Hf10SnSb6 (No. 162) was studied in ML-r2SCAN meta-GGA, where its lowest plasma frequency equals 2.1 eV. Within ML-r2SCAN meta-GGA, Ru2CrP (P4/mmm) is found to have a lowest plasma frequency of 2.4 eV. Tc2Al (No. 139) was studied in ML-r2SCAN meta-GGA, where its lowest plasma frequency equals 4.3 eV. CaPd3Sn2 (No. 12) was studied in ML-r2SCAN meta-GGA, where its lowest plasma frequency equals 2.8 eV. Within ML-r2SCAN meta-GGA, ZrPdAl (P-6m2) is found to have a lowest plasma frequency of 3.8 eV. Within ML-r2SCAN meta-GGA, Ba3Sr9Zr4Ir8O36 (P3m1) is found to have a lowest plasma frequency of 0.2 eV. Within ML-r2SCAN meta-GGA, Y2Zn4GaCo3 (No. 115) is found to have a lowest plasma frequency of 2.3 eV. Within ML-r2SCAN meta-GGA, Ba2Hf2Nb2Ir3Os (No. 164) is found to have a lowest plasma frequency of 1.8 eV. TiMoC2 (No. 166) was studied in ML-r2SCAN meta-GGA, where its lowest plasma frequency equals 4.4 eV. Within ML-r2SCAN meta-GGA, Sr6CuBi (No. 139) is found to have a lowest plasma frequency of 1.9 eV. Within ML-r2SCAN meta-GGA, Sr3Mg3IrSe2 (No. 189) is found to have a lowest plasma frequency of 1.5 eV. Within ML-r2SCAN meta-GGA, Y4Pt2GaGe4 (C2/m) is found to have a lowest plasma frequency of 2.1 eV. Within ML-r2SCAN meta-GGA, Ga4Si (C2/m) is found to have a lowest plasma frequency of 7.6 eV. Within ML-r2SCAN meta-GGA, Zr4Rh5In (P4/mmm) is found to have a lowest plasma frequency of 2.6 eV. Within ML-r2SCAN meta-GGA, Pd6BiSe2 (I4mm) is found to have a lowest plasma frequency of 2.3 eV. Within ML-r2SCAN meta-GGA, Y4Al6Zn6In3Cu16 (P-42m) is found to have a lowest plasma frequency of 4.3 eV.